Estimates from a network trained on simulations for real and hypothetical materials.

formula; space group; case; method; remark; result
Y2MgPoO6; Pmc21, No. 26; -; ML-DFT-HSE06; without LO-TO splitting; maximum zone-center phonon frequency (no LO-TO splitting) 653 cm^-1
Cs6PdTa4F28; P-1, No. 2; -; ML-r²SCAN+rVV10; -; E_f -3.37 eV atom⁻¹
BaCO3; C2/c, No. 15; -; ML-DFT-HSE06; -; electronic part of the relative permittivity (εel) 2.56
CaGa2Se4; Fddd, No. 70; zinc-on-gallium substitution; ML-r²SCAN with HSE06 band edges; further charges may be stable; (0/-) CTL above the VBM 0.49 eV
NaTaO3/BaZrO3 on La0.5Bi0.5ScO3(001); -; -; an ML model of a dielectric-dependent hybrid+SOC; this method failed a lab check; valence-band edge of NaTaO3 above that of BaZrO3 0.29 eV
Rb3ThB2Pt2O9; Amm2, No. 38; -; ML-DFT-HSE06; -; electronic part of the relative permittivity (εel) 3.45
Sr4SiNS2; P2/m, No. 10; -; ML-DFT-r2SCAN; -; G-modulus 29.2 GPa
In0.1875Al0.6875Ga0.125N/AlxGa1−xN (x = 0.75) interface, coherently strained to (10−10)-oriented ZnO; -; -; ML-HSE06+SOC; this method failed a lab check; valence-band edge of In0.1875Al0.6875Ga0.125N above that of Al0.75Ga0.25N 0.07 eV
a-Si–P–Se (4 at.% Si, 6 at.% P and 90 at.% Se); -; -; ML-r²SCAN+rVV10; a learned potential made the glass; energy of formation from the elements 0.03 eV atom⁻¹
NiMn2CrO6; P1, No. 1; at 300 K; ML-r²SCAN+U; -; monoisotopic lattice thermal conductivity 13.5 W/mK
V4Ni2N; Fd-3m, No. 227; -; ML-DFT-r2SCAN; -; G-modulus 126 GPa
YNpSe6Br7; R3m, No. 160; -; ML-HSE06+D3; -; E_f -1.03 eV atom⁻¹
BaMn2SbP; I4mm, No. 107; -; ML-DFT-r2SCAN; -; static dielectric constant 21.2
a-Si0.53Y0.33La0.14Ox; -; -; an ML model of a learned potential; -; dens. 3.94 g/cm3
amorphous Sb7Ga11Se62Te20; -; -; ML-r²SCAN+D3; a learned potential made the glass; estimated bandgap energy with band tails omitted 1.07 eV
cubic NaBr(100)/tetragonal BaMoO4(001) heterointerface; -; -; ML-r²SCAN+rVV10 with HSE06 band edges; -; valence-band edge of NaBr above that of BaMoO4 1.21 eV
BeTe(001) with a V2C overlayer; -; -; ML-DFT-r2SCAN; -; interface energy per unit area 1.83 J/m²
Cr5Ge3C; R-3, No. 148; -; ML-DFT-PBEsol; -; estimated Eg 0.00 eV
Lu6Hf3N10; Cmc21, No. 36; (010) face; ML-DFT-r2SCAN; -; E_vac − E_VBM 3.84 eV
Ca2Ir4GeBi3; I4/mmm, No. 139; -; ML-DFT-r2SCAN; -; E_f -0.30 eV atom⁻¹
GdIn4GaO8; P3m1, No. 156; -; ML-DFT-HSE06; -; electron band mass 0.29 m_0
rhombohedral BaTiF6(11-20)/tetragonal Ti4O5(001) junction; -; -; ML-r²SCAN+rVV10; this method failed a lab check; interfacial work of separation 1.26 J/m²
SrMgGe2O6; C2/c, No. 15; antimony-on-germanium substitution; ML-DFT-HSE06; further charges may be stable; (+/0) CTL above the VBM 3.50 eV
Ti14Ga2I6O3; C2, No. 5; -; ML-DFT-r2SCAN; -; direction-averaged coefficient of linear thermal expansion (CLTE) at 300 K 12.5 10⁻⁶/K
Na2OsF7; P-3, No. 147; -; ML-DFT-r2SCAN; without LO-TO splitting; maximum zone-center phonon frequency (no LO-TO splitting) 661 cm^-1
SmMn4Co8; I4/mmm, No. 139; -; ML-DFT-r2SCAN; -; E_f -0.02 eV atom⁻¹
Tm21Ti7Mo4N32; P3m1, No. 156; -; ML-DFT-PBEsol; -; room-temperature resistivity 68 μΩ-cm
Cu2ZnGeTe3S; P1; Zn on Ge's site, in the growth that favours it most; ML-r²SCAN with HSE06 band edges; further charges may be stable; E_form (EF at midgap) 1.00 eV
AlN(0001) with a TiOs overlayer; -; -; ML-DFT-r2SCAN; -; interface energy per unit area 3.01 J/m²
In0.875Al0.125P/Al0.25Ga0.75As0.5625Sb0.4375 on In0.375Al0.625As(001); -; -; ML-HSE06+SOC; this method failed a lab check; conduction-band edge of Al0.25Ga0.75As0.5625Sb0.4375 above that of In0.875Al0.125P 0.23 eV
MnRh3Sb4; C2/m, No. 12; -; ML-r²SCAN+rVV10; -; Drude plasma energy ħΩ_p 3.42 eV
a-Sr0.51Si0.39Hf0.1Ox; -; -; ML-DFT-r2SCAN; a learned potential made the glass; form. energy -3.20 eV atom⁻¹